Estimates, from a fitted model

For each compound: ML-estimated highest zone-centre phonon frequency [THz]; ML-estimated volume per atom [Å³ per atom]; ML-estimated point of fusion [K]; ML-estimated thermal conductivity λ [W/(m K)]; ML-estimated enthalpy of formation [eV/atom]
CaLiVO4: 27 12.8 1541 3.92 -2.82
Co0.18Fe2.82O4: 19 10.3 1670 7.4 -1.67
Ca2NiTeO6: 22 11.5 1957 2.93 -2.27
DySeF: 10 21 1871 3.73 -3.13
orthorhombic SrMgSe2 [Cmcm]: 7.4 26 1657 2.37 -1.89
EuO4Ta: 24 12.6 2200 4.46 -3.44
Eu3ONSe2: 14 21 1701 1.82 -2.24
Pd0.6Ni2.4P: 13 11.6 1318 13.9 -0.52
Ca0.96Ba0.04Co1.86As2: 8.5 16.8 1416 14.5 -0.63
NiC12: 46 8.7 1797 58 0.21
NaBi0.2Sb0.8O3: 22 12.9 1399 3.34 -1.74
TiNi2O4: 22 10.3 2041 6.1 -2.13
rhombohedral BaCa2(PO4)2 [R-3m]: 33 12.6 1766 2.61 -3.26
Cu3SeS3I: 11 21 886 1.14 -0.23
RuY2: 5.8 25 1353 9.0 -0.31
Sb8Se0.18Te8.82: 4.8 32 831 0.90 -0.13